cubic C (100)/cubic Y₃Al₅O₁₂ (100) stack by ML-r²SCAN+rVV10 (remark: this method failed a lab check) => W_sep 1.7 J/m^2
Fm-3m Mg2Sn(110) on P213 CoSi(100) by ML-r²SCAN+rVV10 (remark: this method failed a lab check) => W_sep 2.0 J/m^2
Fm-3m RbI(100) on P63/mmc Mg(10-10) by ML-r²SCAN+rVV10 (remark: this method failed a lab check) => W_sep 0.3 J/m^2
tetragonal MgGeAs₂ (001)/hexagonal MoS₂ (0001) stack by ML-r²SCAN+rVV10 (remark: this method failed a lab check) => W_sep 0.3 J/m^2
tetragonal CoPt (101)/rhombohedral Bi₂GeTe₄ (0001) stack by ML-r²SCAN+rVV10 (remark: this method failed a lab check) => W_sep 1.3 J/m^2
C2/c Cu6Sn5(001) on P-6m2 WN(10-12) by ML-r²SCAN+rVV10 (remark: this method failed a lab check) => W_sep 3.1 J/m^2
cubic YPd₃ (110)/tetragonal Bi₂O₂Se (112) stack, coincidence cell 2 by ML-r²SCAN+rVV10 (remark: this method failed a lab check) => W_sep 2.0 J/m^2
Fm-3m Xe(111) on Cmce Ga(001) by ML-r²SCAN+rVV10 (remark: this method failed a lab check) => W_sep 0.2 J/m^2